Estimates, from a fitted model

Columns: ML-estimated forbidden gap [electron volts]; ML-estimated thermal conductivity [W m⁻¹ K⁻¹]; ML-estimated melting point [K]; ML-estimated highest optical phonon frequency [THz]; ML-estimated bulk modulus [GPa]
K6Ta0.6Nb3.4S25 is 1.95 1.1 878 16 19.3
RbBiSe4 is 1.32 0.55 808 7.2 19.8
MoSe0.22Te1.78 is 0.92 10 1420 9.2 43.2
Mn0.75Ga2Fe0.25Se4 is 2.30 2.3 1253 8.1 45.0
GeS0.11Se0.89 (space group Pnma) is 1.22 1.4 856 8.2 36.5
Cs2Ba3Pb2Br3Cl9 is 4.15 0.36 917 6.4 18.7
ZnAl1.5Ga0.5S4 is 3.42 3.0 1400 13 91
Li2ZnGe3Te8 (space group P212121) is 0.80 1.1 775 10.0 23.9
Mo0.86W0.14Te2 is 0.81 13 1400 8.7 37.5
B4.222Sb0.06C0.94 is 1.68 71 2578 47 218
CuGa0.72In0.28Se2 is 1.42 3.3 1246 7.6 63
In0.7Ga0.3P is 1.71 16 1302 11 73
Al1.98Fe0.02NiO4 is 3.34 9 2146 23 214
SrLi2GeSe4 (space group I222) is 2.54 1.4 1216 11 35.4
EuZn1.6Mg0.4As2 is 0.99 2.4 1510 7.4 55
Sn0.95In0.02Al0.02Ga0.04Te is 0.33 1.2 893 3.0 35.7
Pb0.4Mn0.6Br2 is 3.57 0.74 760 5.7 20.7
Cu2BiVO6 is 1.89 1.7 1232 27 64
InSb0.95As0.05 is 0.16 7.6 810 5.8 47.3
Cs2AgBiBr3.2I2.8 is 2.08 0.30 808 5.1 21.2
Dy2Ag2SnSb2S9 is 1.54 0.59 1129 10 51
Rb3Ta3(BO6)2 (space group P-62m) is 4.20 2.2 1642 38 143
CdRb2Se4Si is 2.73 0.64 1061 13 20.8
Zr0.96Sn0.04O2 (space group P42/mnm) is 5.43 11 2822 23 192
N0.9O0.1 is 4.35 2.0 195 77 7.7
EuHoO3 (space group Pnma) is 3.71 3.8 2477 17 149
Tl2GeSe3 is 1.40 0.41 734 8.3 19.8
Ca0.2Eu0.001Mg1.799Si2O6 is 8.08 5.7 1669 32 132
Cd7.5P4I0.75Cl5.25 is 2.31 0.9 931 11 41.3
RbTaSnS5 is 1.68 0.9 1135 13 25.7
Mn14.8Fe0.2Si26 is 0.65 7.8 1534 15 155
Ba0.999Hg0.001ICl is 5.91 0.8 1074 5.0 28.6